Task: estimate the ML-r2SCAN+rVV10 with HSE06 band edges result for F$_{\mathrm{Se}}$ in monoclinic SSe$_5$ [C2] (at the defect's most favorable μ limit) (remark: further charges may be stable).
Answer: formation energy with Fermi level in mid gap 1.2 eV

Task: estimate the ML-r2SCAN with HSE06 band edges result for P$_{\mathrm{As}}$ in monoclinic Mg$_6$As$_7$Ir [C2/m] (at the defect's most favorable μ limit) (remark: further charges may be stable).
Answer: formation energy with Fermi level in mid gap 0.1 eV

Q: What does an ML model of the study of a defect (r2SCAN, against HSE06's band edges) give for V on Pt's site in Sr3Pt2O7 [Cmc21] (remark: further charges may be stable)?
A: The defect's formation energy in mid-gap, under the growth that favours it is 1.1 eV.

Task: estimate the ML-r2SCAN with HSE06 band edges result for Vac$_{\mathrm{Cu}}$ in monoclinic CuMnVO$_4$ [Pc] (at the defect's most favorable μ limit) (remark: further charges may be stable).
Answer: formation energy with Fermi level in mid gap 0.0 eV

Q: What does ML-r2SCAN with HSE06 band edges give for V$_{\mathrm{Te}}$ in monoclinic Cu$_2$MnGeTe$_2$S$_2$ [C2] (at the defect's most favorable μ limit) (remark: further charges may be stable)?
A: The formation energy with Fermi level in mid gap is 1.5 eV.

Task: estimate the ML-r2SCAN+rVV10 with HSE06 band edges result for F$_{\mathrm{i}}$ in orthorhombic AsOF [Pnma] (at the defect's most favorable μ limit) (remark: further charges may be stable).
Answer: formation energy with Fermi level in mid gap 0.5 eV

Q: What does ML-r2SCAN with HSE06 band edges give for substitutional vanadium on the Y site in orthorhombic yttrium tantalate (YTaO$_4$) [Pnc2] (at the defect's most favorable μ limit) (remark: further charges may be stable)?
A: The formation energy with Fermi level in mid gap is 0.8 eV.

Q: What does ML-r2SCAN with HSE06 band edges give for interstitial O in Ca2Ti3O8 [C2/m] (in the growth that favours it most) (remark: further charges may be stable)?
A: The formation energy with Fermi level in mid gap is 2.2 eV.

Task: estimate the ML-r2SCAN with HSE06 band edges result for Si$_{\mathrm{Al}}$ in monoclinic Cu$_2$Al$_2$Se$_3$S [C2] (at the defect's most favorable μ limit) (remark: further charges may be stable).
Answer: formation energy with Fermi level in mid gap 1.0 eV

Task: estimate the ML-r2SCAN with HSE06 band edges result for Nb$_{\mathrm{Hf}}$ in tetragonal Hf$_2$O(SO$_4$) [P$\bar{4}$2$_1$c] (at the defect's most favorable μ limit) (remark: further charges may be stable).
Answer: formation energy with Fermi level in mid gap 1.9 eV

Task: estimate the ML-r2SCAN+rVV10 with HSE06 band edges result for Br on Te's site in Cu2CdSnTeSe3 [Cm] (in the growth that favours it most) (remark: further charges may be stable).
Answer: formation energy with Fermi level in mid gap 0.5 eV

Q: What does ML-r2SCAN with HSE06 band edges give for Ga$_{\mathrm{Ti}}$ in tetragonal Sr$_2$TiO$_3$F$_2$ [P4/nmm] (at the defect's most favorable μ limit) (remark: further charges may be stable)?
A: The formation energy with Fermi level in mid gap is 0.0 eV.